formula; space group; system; method; lattice component of thermal conductivity (κl) [W m-1 K-1]
RuGaMg2O6; R3; at a temperature of 300 K; ML-r2SCAN+U; 10.0
MnYKSe3; Cmcm; at a temperature of 300 K; ML-r2SCAN+rVV10; 1.60
AgBaAs; P63/mmc; at a temperature of 300 K; ML-r2SCAN; 3.20
SrCaIn4S8; R3m; at 300 K; ML-r2SCAN; 1.43
WZn5K2O9; P21; at a temperature of 300 K; ML-r2SCAN; 1.67
GaMnLa3S7; P63; at a temperature of 300 K; ML-r2SCAN; 1.79
Sc3NaSiS7; P63; at a temperature of 300 K; ML-r2SCAN; 1.95
AlSb(BO3)2; C2; at 300 K; ML-r2SCAN; 2.95
PbNiTeO6; P3m1; at a temperature of 300 K; ML-r2SCAN+U; 9.6
LuKCs2Sb2; Ibam; at a temperature of 300 K; ML-r2SCAN+rVV10; 0.65
AlZn2NaS4; I-42m; at a temperature of 300 K; ML-r2SCAN+rVV10; 5.6
BeCu2SiTe3Se; P1; at a temperature of 300 K; ML-r2SCAN+rVV10; 10.1
BeZnS2; P21/c; at 300 K; ML-r2SCAN+rVV10; 13.2
Ba4As2Te; Fd-3m; at 300 K; ML-r2SCAN+rVV10; 1.55
Zn2AgBO4; I-4; at a temperature of 300 K; ML-r2SCAN; 5.0
AlGaBeTeSe3; P1; at a temperature of 300 K; ML-r2SCAN+rVV10; 11.6